Properties predicted by machine learning for materials that may not exist (not calculations):

ML-r²SCAN+rVV10 with HSE06 band edges run on R-3m TlBiS2(01-12) on P21/c LaTaO4(100) finished: valence band offset (TlBiS₂ relative to LaTaO₄) = 2.70 eV
ML-r²SCAN+rVV10 with HSE06 band edges run on cubic GaAs(110) covered by monoclinic BiSe₂(100) finished: valence band offset (BiSe₂ relative to GaAs) = -0.29 eV
ML-r²SCAN run on NaCsSe(0 0 1) in P4/nmm finished: ionization potential (IP) = 2.72 eV
ML-r²SCAN run on ScYO₃ in R3c, evaluated at temperature T = 300 K finished: lattice thermal conductivity κ_pure of isotopically pure material = 9.8 W m⁻¹ K⁻¹
ML-r²SCAN0 run on Ba3Al4Ga4Ag4O19 in P21/c finished: static ε_r = 9.9
ML-r²SCAN+rVV10 run on Re₂Mo₂Ti(1 0 -1) in C2/c finished: specific surface energy = 3.54 J/m^2
ML-HSE06 + spin-orbit coupling run on GaP₀.₀₆₂₅As₀.₉₃₇₅/MgS heterojunction on a (001) Al₀.₆₈₇₅Ga₀.₃₁₂₅As substrate (remark: this method failed a lab check) finished: conduction band offset (MgS relative to GaAs₀.₉₃₇₅P₀.₀₆₂₅) = 0.53 eV
ML-GGA-PBEsol run on Pt₂Sn₄Al₃Zr₃Y₆ in P4/mmm finished: formation energy = -0.79 eV atom⁻¹
ML-r²SCAN run on Co₂CeAs₂ in I4/mmm, neutral vacant Co site, μ_Co at the Co-rich limit finished: defect formation enthalpy ΔH_f = 0.18 eV
ML-r²SCAN run on BeBPN₃(1 0 1) in P4mm finished: ionization potential (IP) = 5.70 eV
ML-r²SCAN run on LuSrRbTeO₆(1 0 0) in F-43m finished: specific surface energy = 1.18 J/m^2
ML-r²SCAN run on bcc Ta, dilute La dopant finished: enthalpy of solution from the pure element = 2.89 eV